Estimated by a model fitted to DFT

Compound	Symmetry	Case	Functional	Remark	Result
HfO2	Pca21	Cu on Hf's site next to Na on Hf's site	surrogate DFT-HSE06	shallow levels aren't counted	transition level above valence band (-1/-2) 1.21 eV
bixbyite indium oxide	-	B_{In}–Ga_{In} pair	ML-DFT-HSE06	shallow levels aren't counted	transition level above valence band (+1/0) 0.83 eV
zinc-blende InP	F-43m	Se on P's site next to interstitial vanadium (V, which isn't a vacancy)	ML-DFT-HSE06	shallow levels aren't counted	transition level above valence band (+2/+1) 0.9 eV
α-alumina	-	C_{O}–V_{Al} pair	surrogate DFT-HSE06	shallow levels aren't counted	transition level above valence band (-1/-3) 4.65 eV
2H-aluminum nitride	-	Ba_{Al}–Al_{i} pair	ML-predicted DFT-HSE06	shallow levels aren't counted	transition level above valence band (+2/0) 4.4 eV
alpha-quartz silica	P3221	As_{Si}–Nb_{Si} pair	surrogate DFT-HSE06	shallow levels aren't counted	transition level above valence band (-1/-2) 6.94 eV
4H-silicon carbide	-	Sb_{C}–V_{Si} pair	ML-estimated DFT-HSE06	shallow levels aren't counted	transition level above valence band (0/-1) 1.86 eV
hexagonal gallium nitride	-	C_{Ga}–Y_{Ga} pair	surrogate DFT-HSE06	shallow levels aren't counted	transition level above valence band (+1/0) 3.04 eV
cubic yttrium oxide	-	B_{Y}–W_{Y} pair	ML-predicted DFT-HSE06	shallow levels aren't counted	transition level above valence band (+1/0) 4.45 eV
beta-silicon nitride	-	Hf_{Si}–Sn_{Si} pair	ML-predicted DFT-HSE06	shallow levels aren't counted	transition level above valence band (0/-2) 3.99 eV
silicon-I	-	Co_{i}–O_{i} pair	surrogate DFT-HSE06	shallow levels aren't counted	transition level above valence band (+1/0) 1.11 eV
C	Fd-3m	Si on C's site next to interstitial C	ML-estimated DFT-HSE06	shallow levels aren't counted	transition level above valence band (+1/0) 1.18 eV